Estimated by a model fitted to DFT

One P atom in place of a host In atom paired with substitutional Te on the P site at nearest-neighbour distance in cubic InP (F-43m) was studied in ML-HSE06, where its defect-pair binding energy for P_In(+2) + Te_P(+1) → P_In–Te_P(+3) equals -0.8 eV.
The Ge_C-C_i pair in 4H-SiC (P63mc) was studied in ML-predicted HSE06, where its fixed-charge binding energy (q = +3) equals 0.92 eV.
Within ML-predicted HSE06, Ag on Si's site next to Au on Si's site in silicon (remark: shallow levels aren't counted) is found to have a ε(0/-1) − E_V of 0.69 eV.
Interstitial potassium beside a beryllium atom occupying a silicon site in low quartz (SiO2) was studied in ML-estimated HSE06, where its binding energy (positive if they attract) (Be_Si(-2) + K_i(+1) → Be_Si–K_i(-1)) equals 2.84 eV.